Estimates, from a fitted model

# ML-estimated band gap [eV]; ML-estimated optical dielectric constant; ML-estimated linear thermal expansion coefficient [10⁻⁶/K]; ML-estimated Young modulus [GPa]
BeP2S4 is 2.86 5.5 17.9 26.5
terbium copper silver telluride TbCu2.4Ag0.6Te3 is 0.45 11.7 14.1 59
Mo4P6SN12 is 2.50 6.6 5.4 196
CO1.99Te0.01 is 8.52 2.12 30.8 9.9
sodium potassium zinc sulfide Na1.98K0.02ZnS2 is 3.56 3.88 24.1 44.3
Gd4In6S15 is 1.66 7.4 11.4 75
K2PbS2Cl2O6 is 4.47 3.00 26.0 32.1
Sn4AgAs3O12 is 2.95 3.94 12.1 84
Cs2SiCoSe4 is 2.08 4.36 22.1 23.1
Ru0.2Sn0.8H8Br4O4 is 2.29 2.99 27.7 18.4
Sr2MgSi1.85Ge0.15O7 is 6.79 2.65 9.9 121
InO6Sb0.98Bi0.02Sr2 is 3.85 3.78 9.1 185
Cs2BaGe3Se8 is 2.28 5.00 20.3 24.3
Rb2NaScI4.8Br1.2 [#225] is 3.02 3.42 34.1 18.9
MnNi(PO4)2 is 1.89 3.78 8.5 158
Na2ZnSi2S6 is 3.72 4.12 16.0 38.4